Estimated by a model fitted to DFT

| Formula | Method | Remark | Result |
|---|---|---|---|
| PdHg(101)/Cu(100) interface | ML-predicted r2SCAN+rVV10 | - | work of interfacial separation 2.8 J m-2 |
| Ta3AlC2(0001)/Nb3Sn(110) interface | ML-predicted r2SCAN+rVV10 | - | work of interfacial separation 4.66 J m-2 |
| Hf3Al3C5(0001)/Bi2O3(010) interface | ML-predicted r2SCAN+rVV10 | this method failed a lab check: work of separation | work of interfacial separation 1.42 J m-2 |
| hexagonal NbN(10-12)/PrOCl(001) interface | ML-predicted r2SCAN+rVV10 | this method failed a lab check: work of separation | work of interfacial separation 0.98 J m-2 |
| Cu2GeTe3(101)/cubic ZnS(111)B interface | ML-predicted r2SCAN+rVV10 | this method failed a lab check: work of separation | work of interfacial separation 0.78 J m-2 |
| TiAlN2(110) [rock salt (100)]/Au(110) interface | ML-predicted r2SCAN+rVV10 | - | work of interfacial separation 1.7 J m-2 |
| P63/mmc WB2(10-12) on P63/m Si3N4(10-10) | ML-predicted r2SCAN+rVV10 | this method failed a lab check: work of separation | work of interfacial separation 3.1 J m-2 |
| Cmcm ZrSi2(001) on Fm-3m SrO(100) | ML-predicted r2SCAN+rVV10 | this method failed a lab check: work of separation | work of interfacial separation 1.23 J m-2 |
| Cmcm NiB(111) on Fm-3m Li2S(111) | ML-predicted r2SCAN+rVV10 | this method failed a lab check: work of separation | work of interfacial separation 0.58 J m-2 |
| interface between Cu3Au(111) and YSi(111) | ML-predicted r2SCAN+rVV10 | this method has passed no lab check, and failed one on pairs that react | work of separation (WoS) 2.34 J m-2 |
| I4/mcm Zr2Ni(110) on P6/mmm ScB2(10-11) | ML-predicted r2SCAN+rVV10 | - | work of interfacial separation 3.59 J m-2 |
| HfW2(110)/SiC(110) [F-43m] interface | ML-predicted r2SCAN+rVV10 | this method failed a lab check: work of separation | work of interfacial separation 4.76 J m-2 |